We used a machine-learned model to estimate what the named method would give for every value below; these are not calculations or measurements. Some random noise has been added.

Modelling the Zn_Ge substitutional defect at the interface between NiAs2 (relaxed from COD 9012572) and Ge(001) (remark: an idealized interface) with estimated r2SCAN, one finds that the segregation energy per dopant atom is about -0.8 eV.
If estimated r2SCAN is used for the CaGe2/Si(111) interface with Co at an interstitial site (remark: an idealized interface), the resulting best-site segregation energy is about -0.9 eV.
In the estimated r2SCAN description of the amorphous Hf0.7Al0.3O1.59N0.18/SiGe(001) heterointerface hosting one Mn atom in an interstitial position (remark: an idealized interface; a learned potential made the glass), the best-site segregation energy (interface minus semiconductor interior) is -0.5 eV.
Based on estimated r2SCAN, the minimum segregation energy (interface minus semiconductor interior, at the most favourable site) for the Na interstitial at the junction of ScNi2Ga and Si(111) (remark: an idealized interface) is estimated at -0.6 eV.
Going by estimated r2SCAN, the segregation energy (negative when the best interface site is more stable than a site inside the semiconductor) for Ge substituting for Si at the buried interface of ZrGe-covered Si(111) (remark: an idealized interface) should be about 0.0 eV.
Estimated r2SCAN interfacial dopant segregation energy for a single Na interstitial in the interfacial region of Ni3Ge/Si(110) (remark: an idealized interface): -1.5 eV.
In this work, the interfacial segregation energy (energy at the preferred interface site, taking the semiconductor interior as zero) for interstitial Au sitting between the WGe2 film and the Si(111) surface (remark: an idealized interface) at the estimated r2SCAN level is -1.83 eV.
Applied to one Sb atom in place of a host Si atom at the interface that Si(001) forms with amorphous B0.9Hf0.1O1.55 (remark: an idealized interface; a learned potential made the glass), estimated r2SCAN gives the dopant segregation energy (best interface site relative to the semiconductor interior, negative if the interface is preferred) as -0.7 eV.
Estimated r2SCAN | the ScNiGa2/Si(001) heterointerface hosting Ga on a host lattice site (remark: an idealized interface) | dopant segregation energy | -1.1 eV
